ML-r2SCAN+rVV10 gives K2TiBr4F2 (C2/m, #12) an effective mass (holes) of 1.2 m_e.
ML-r²SCAN predicts that SnCrAsO6 (C2, #5) has an effective mass (holes) of 9 m_e.
ML-r²SCAN gives RbLuF4 (Pmma, #51) an effective mass (holes) of 10 m_e.
ML-r²SCAN gives SrIn2GeO6 (I41/acd) an effective mass (holes) of 5 m_e.
ML-r2SCAN+U+rVV10 predicts that Cs2MnBr6 (Fm-3m, #225) has an effective mass (holes) of 1.7 m_e.
ML-r²SCAN gives CsMgFeF6 (P-1, #2) an effective mass (holes) of 24 m_e.
ML-r²SCAN predicts that Li6PS5I (Cc) has an effective mass (holes) of 2.1 m_e.
ML-r²SCAN predicts that phosgenite-type Pb2(CO3)Br2 has an effective mass (holes) of 1.1 m_e.
ML-r2SCAN+rVV10 predicts that CaY2Te4 (Imma) has an effective mass (holes) of 0.5 m_e.
ML-r2SCAN+U predicts that Ba4Mo2TcO12 (P63mc) has an effective mass (holes) of 8 m_e.
ML-r2SCAN+U predicts that LiMnGaO4 (Imma) has an effective mass (holes) of 2.7 m_e.
ML-r²SCAN gives Rb2Si4O9 (C2/m, #12) an effective mass (holes) of 10 m_e.
ML-r2SCAN+rVV10 gives Cs3Sb (P63/mmc, #194) an effective mass (holes) of 1.8 m_e.
ML-r2SCAN+U predicts that Ca4Mn3O10 (Pbca) has an effective mass (holes) of 8 m_e.
ML-r²SCAN gives MgTh(AsO4)2 (Fmm2, #42) an effective mass (holes) of 3 m_e.
ML-r2SCAN+rVV10 gives C4H8Cl4O2Te (Cmcm, #63) an effective mass (holes) of 2.2 m_e.